Task: estimate the ML-r2SCAN+rVV10 result for rhombohedral Sc2GaAlN4(11-20) surface (R3m, No. 160).
Answer: valence band maximum below the vacuum level 4.40 eV

Task: estimate the ML-HSE06 on a learned potential's paths result for Dy diffusion via vacancies in orthorhombic Dy2HfS5 (Pnma, No. 62) (ion charge: 1, path: the easiest).
Answer: barrier height for migration 1.73 eV